Properties predicted by machine learning for materials that may not exist

Formula & Space group & System & Functional & Remark & Result \\
\hline
KNb0.5Ta0.5O3/LaAlO3 heterojunction on a (001) CaTiO3 substrate & - & - & an ML model of a dielectric-dependent hybrid + spin-orbit coupling & this method failed a lab check & electron barrier from the first layer into the second 2.3 eV \\
KCl(001) (rock salt type)/Fe(110) interface & - & - & ML-r²SCAN+rVV10 with HSE06 band edges & - & electron barrier 2.3 eV \\
largely disordered La3Ru deposited on a-ZrO2, interfacial oxygen 7 nm⁻² & - & - & ML-r2SCAN & a learned potential made the glass; this method failed a lab check & effective work function 3.4 eV \\
La4Rh3Au & Pmm2 & - & ML-r2SCAN & - & bulk modulus 75 GPa \\
monoclinic SrCa5O6 & C2/m, No. 12 & Na at the Sr position (NaSr), in the growth limit that most favours this defect & ML-r²SCAN with HSE06 band edges & further charges may be stable & formation energy with Fermi level in mid gap -1.0 eV \\
tetragonal Pd3Cu2Ag3 & P42/mnm, No. 136 & - & ML-r2SCAN & - & estimated band gap 0.0 eV \\
film of HfZrO4(101) [P-1] [baddeleyite (-101)] on BeS(110) [F-43m] & - & - & ML-r²SCAN+rVV10 & this method failed a lab check & work of separation 1.4 J/m² \\
MgSc deposited on a-ZrO2 & - & - & ML-r2SCAN & a learned potential made the glass & unrelaxed work of separation 3.4 J/m² \\
PbSnO3/Ca0.5Pb0.5HfO3 on SrTiO3(001) & - & - & an ML model of a dielectric-dependent hybrid + spin-orbit coupling & this method failed a lab check & hole barrier from the first layer into the second -0.6 eV \\
tetragonal Ca2Ag6As5(114) surface & I4/mmm, No. 139 & - & ML-RPBE & - & adsorption energy of OOH by RPBE 3.2 eV \\
tetragonal CsMoCdSiSe4 & I-4, No. 82 & P at the Si position (PSi) & ML-HSE06 & further charges may be stable & transition level above valence band (+1/0) 1.2 eV \\
Sb3Zn deposited on a-HfO2 & - & - & ML-r2SCAN & a learned potential made the glass; this method failed a lab check & effective work function 4.4 eV \\
tetragonal GaCu15Mo2O12 & I4mm, No. 107 & - & ML-HSE06 & - & estimated band gap 1.1 eV \\
Ba3Mg12NiIr3Pd3 & Pmma & - & ML-r2SCAN & - & plasma frequency 3.0 eV \\
P63/mmc V2GaC(0001) on I-42d CuPN2(101) & - & - & ML-r²SCAN+rVV10 with HSE06 band edges & this method failed a lab check & electron barrier 1.9 eV \\
Si2Sb4Pb2SeO11 & Pc & - & ML-r2SCAN & - & hole mass 2.2 m_e \\
NiSi2–3C-SiC(100) interface & - & - & ML-r²SCAN with HSE06 band edges & this method failed a lab check & electron barrier 0.4 eV \\
a-Se-As-Si (33 at.% As and 25 at.% Si, balance Se) & - & - & ML-HSE06 & a learned potential made the glass & estimated gap without tail states 2.4 eV \\
BiLa3O6 & P21/m & (30-1) surface, from the bulk band edges & ML-r2SCAN & - & ionization energy 5.1 eV \\
Pr8Sb14P2RhAu7 & Immm & - & ML-r2SCAN & - & shear modulus 34 GPa \\
Ni(110)/ZrS2 monolayer contact & - & - & ML-r²SCAN+rVV10 with HSE06 band edges & this method failed a lab check & electron barrier 0.5 eV \\
LuPO4(100) [I41/amd]/HfO2(100) [P42/nmc] heterojunction, fit 3 & - & - & ML-r²SCAN+rVV10 with HSE06 band edges & - & valence offset (film less substrate) -0.7 eV \\
tetragonal Nb4W3 & I4/mmm, No. 139 & - & ML-r2SCAN & - & phonon-limited resistivity at 300 K 9 μΩ cm \\
tetragonal Cs3ZnH5 & I4/mcm, No. 140 & Cu interstitial (Cu_i) & ML-r²SCAN with HSE06 band edges & further charges may be stable & transition level above valence band (+1/0) 2.9 eV \\
trigonal Ca6CBi2(0001) surface & P-3m1, No. 164 & - & ML-r2SCAN & - & work function 3.0 eV \\
VS2/SnS monolayer contact & - & - & ML-r²SCAN+rVV10 & - & unrelaxed work of separation 0.4 J/m² \\
a-Al-K-La-O (cation ratio Al:K:La = 46:30:24) & - & - & ML-r²SCAN+rVV10 & a learned potential made the glass & Young's modulus 63 GPa \\
Zr–O-terminated diamond(100) interface & - & - & ML-r²SCAN with HSE06 band edges & this method failed a lab check & electron barrier 3.3 eV \\
trigonal NbAl2C3 & P-3m1, No. 164 & - & ML-r2SCAN & - & estimated band gap 0.0 eV \\
orthorhombic K6VSbTe8 & Amm2, No. 38 & - & ML-r²SCAN+rVV10 & - & hole mass 1.4 m_e \\
Ba8Pr4UPa3O24 & P21/c & - & ML-r²SCAN+U & - & energy of formation -3.6 eV/atom \\
Nb–BP(001) interface & - & - & ML-r²SCAN with HSE06 band edges & this method failed a lab check & electron barrier 0.9 eV \\